Estimated by a model fitted to DFT

Na(110) on ZnSe(100) / ML-r2SCAN+rVV10 (remark: this method failed a lab check: work of separation) / work of separation 0.8 J/m²
Cmce Ga(111) on Pbcn W2C(101) / ML-r2SCAN+rVV10 / work of separation 3.5 J/m²
Fe(110) bonded to Mo-terminated Mo$_{3}$Si(110) (A15 structure) / ML-r2SCAN+rVV10 (remark: this method has passed no lab check, and failed one on pairs that react) / work of separation 5.3 J/m²
HgI$_{2}$(001) on SiC(110) (F$\bar{4}$3m) / ML-r2SCAN+rVV10 / work of separation 0.6 J/m²